Properties predicted by machine learning for possibly hypothetical materials (not simulated directly)

At the ML-DFT (r2SCAN) level, a TiPt3/InAlP2(001) stack shows an interfacial energy of 0.59 J/m2. At the ML-DFT (r2SCAN) level, a Ta2AlC/AlP(110) stack shows an interfacial energy of 0.84 J/m2.